# Values estimated by a neural network for real and hypothetical materials (not simulated directly)

Formula & Space group & System & Method & Remark & Result \\
\hline
BeCu on 3C-SiC(110) & - & - & ML-DFT (r2SCAN) & - & γ$_{int}$ 2.2 J m-2 \\
SrCu3O2 & C2/m & - & ML-DFT (r2SCAN) & - & modulus of rigidity (G) 25 GPa \\
R-3m Bi2Te2S(0001) on P63/mmc Zr2N2S(0001) & - & - & ML-r²SCAN+rVV10 & this method failed a lab check & work of separation (WoS) 0.3 J m-2 \\
monoclinic magnesium metagermanate (MgGeO$_3$) & C2/m & (010) face & ML-DFT (r2SCAN) & - & E$_{surf}$ 1.2 J m-2 \\
CsRbSiOSeS & C2/m & P on S's site & ML-DFT (r2SCAN) & further charges may be stable & (0/−) thermodynamic transition level above the valence band edge 2.0 eV \\
monoclinic PtAl$_{31}$Mn$_{35}$Ti$_7$ & C2 & - & ML-DFT (r2SCAN) & - & modulus of rigidity (G) 76 GPa \\
BaZrO$_3$/SrGeO$_3$, pseudomorphic on LaGaO$_3$(001) & - & - & an ML model of a dielectric-dependent hybrid with spin–orbit coupling & this method failed a lab check & valence band offset of the first layer with respect to the second layer -0.3 eV \\
a-Si$_{0.9}$Al$_{0.1}$O$_{1.95}$/InGaAs$_2$ interface & - & - & ML-r²SCAN with hybrid band edges & a learned potential made the glass; this method failed a lab check & conduction band offset of the insulator with respect to the semiconductor 4.7 eV \\
monoclinic LiMoO$_6$P & P2$_1$/c & - & ML-DFT (r2SCAN) & - & total (electronic + ionic) dielectric constant 10 \\
Sr0.5Pb0.5SnO3/CaZr0.75Sn0.25O3 on LaAl0.5Y0.5O3(001) & - & - & an ML model of a dielectric-dependent hybrid with spin–orbit coupling & this method failed a lab check & valence band offset of the first layer with respect to the second layer 1.0 eV \\
orthorhombic indium antimonate (InSbO$_4$) & P2$_1$2$_1$2 & - & ML-r²SCAN+rVV10 & - & bulk modulus B 189 GPa \\
Mo(110) bonded to GaN(10$\bar{1}$0) (wurtzite structure) & - & - & ML-r²SCAN+rVV10 & this method failed a lab check & interfacial cleavage energy 3.0 J m-2 \\
monoclinic GaRh$_4$Mg$_2$Ge & C2/m & (110) face & ML-DFT (r2SCAN) & - & WF 4.0 eV \\
In0.625Al0.25Ga0.125As/In0.8125Ga0.1875P on InP(001) & - & - & ML-HSE06 with spin–orbit coupling & this method failed a lab check & conduction band offset of the second layer with respect to the first layer 0.1 eV \\
tetragonal Zn$_2$Au$_2$Sr & I4/mmm & (103) face & ML-DFT (r2SCAN) & - & E$_{surf}$ 0.8 J m-2 \\
amorphous Sc67Y30Ta3 oxide & - & - & ML-r²SCAN with HSE06's shift & a learned potential made the glass; this method failed a lab check & estimated E$_{Tauc}$ 5.3 eV \\